Machine-learning estimates, not calculations

Crystal & Functional & Remark & W$_{sep}$ [J m⁻²] \\
\hline
TaSi$_{2}$(0001)/Co$_{2}$Al$_{9}$(101) stack & estimated r²SCAN+rVV10 & - & 3.6 \\
Pd(001) bonded to scheelite-type BaWO$_{4}$(001) & estimated r²SCAN+rVV10 & this method failed a lab check: a work of adhesion's change between two substrates & 0.77 \\
Nb$_{5}$Te$_{4}$(100)/Cu(110) stack & estimated r²SCAN+rVV10 & - & 0.82 \\
I4/mmm In(001) on I41/amd TbVO4(110) & estimated r²SCAN+rVV10 & this method failed a lab check: work of separation & 0.6 \\
cubic CuI(100)/BaHfN$_{2}$(001) stack & estimated r²SCAN+rVV10 & - & 1.1 \\
Fd-3m LaPt2(110) on F-43m ScPtSb(110) & estimated r²SCAN+rVV10 & this method failed a lab check: work of separation & 2.27 \\
Ti$_{2}$O$_{3}$(01-12)/SiTe$_{2}$(01-11) stack & estimated r²SCAN+rVV10 & - & 0.99 \\
P-4m2 AlInP2(100) [zincblende (110)] on R-3m SrCN2(01-12) & estimated r²SCAN+rVV10 & - & 1.33 \\